Approximate values: calculated results with some random noise added.

Going by approximate r2SCAN, the dopant energy at the interface relative to that in bulk GaAs for Be in place of Al or Ga at the interface of Al0.25Ga0.75As on GaAs(001) (0.78×10¹⁴ per cm²) should be about 0.08 eV.
The value we adopt for the approximate HSE06 association energy for neutral defects (> 0 is attractive) of O on C's site next to P on C's site in C (Fd-3m) is 3.95 eV.
Property: association energy for Fermi level at the conduction band minimum (> 0 is attractive); system: the (In_Ga–Mg_Ga) defect complex in cubic gallium(III) arsenide; approximate HSE06 value: about 0.2 eV.
Entry for the (H_i–H_i) defect complex in wurtzite beryllia: approximate HSE06 (+2/0) thermodynamic transition level above the valence band edge = about 3.71 eV.
Property: CBM of the top layer relative to the bottom layer; system: a bilayer with PbO on top of CH; approximate r²SCAN+rVV10 with HSE06 band edges value: about -0.8 eV.
Approximate r2SCAN predicts the unrelaxed W_sep for largely disordered TaY deposited on amorphous Al2O3, with 7 interfacial O atoms per nm² (remark: a learned potential made the glass) to be about 3.01 J/m².
[approximate r2SCAN] The energy difference ΔE when replacing Ga in the fourth In0.5Ga0.5P atomic layer, measured from the main interface site for Be substituting for Al, Ga or In at the In0.5Al0.5P/In0.5Ga0.5P(001) interface (areal density 1.55 × 10¹⁴ cm⁻²) is about 0.0 eV.
The short answer is that the approximate HSE06 migration barrier along [0 0 1] for vacancy-mediated Y diffusion on the Ti sublattice in rutile titania (P4_2/mnm, No. 136, q=-5) (remark: The guest and the vacancy have formal charges of one sign, so they may repel, and be kept together only by the definition) is 2.10 eV.
For the relative energy (Si site in bulk-like Si0.5Ge0.5 vs. main interface site) for In substituting for Ge or Si at the Si0.5Ge0.5/Si(001) heterointerface (areal density 1.69 × 10¹⁴ cm⁻²) (remark: the alloy is an ordered stand-in), the approximate HSE06 value is about 0.0 eV.
Method: approximate HSE06; property: relative energy E_rel at the gallium site in the 1st atomic plane of In0.5Ga0.5P (main interface site taken as zero); structure: Mg in place of Ga or In at the interface of In0.5Ga0.5P on GaAs(001) (1.56×10¹⁴ per cm²); value: 0.0 eV.
For the (P_Te–v_Te) defect complex in cubic zinc telluride (remark: P_Te–v_Te can rearrange into a lower defect; v_Te can rearrange into a lower defect), the approximate HSE06 association energy for neutral defects (> 0 is attractive) is 0.88 eV.
In the approximate r²SCAN+rVV10 with HSE06 band edges description of Fm-3m NiO(100) on F-43m CdSe(100), the CBM of the film relative to the substrate is about 2.54 eV.
As for the (Al_Hf–Sc_Hf) defect complex in ferroelectric orthorhombic hafnium dioxide, the metastable (−1/−2) thermodynamic transition level above the valence band edge with approximate HSE06 comes out at about 1.3 eV.
Turning to the (Mg_Al–Zr_Al) defect complex in alpha-aluminium oxide (R-3c, No. 167), the approximate PBE0 (−1/−2) thermodynamic transition level above the valence band edge amounts to about 8.25 eV.
The table lists the approximate HSE06 metastable donor ionization energy (+1/0) for a vacancy of Te next to interstitial H in ZnTe (F-43m) (remark: v_Te–H_i can rearrange into a lower defect) as about 0.39 eV.
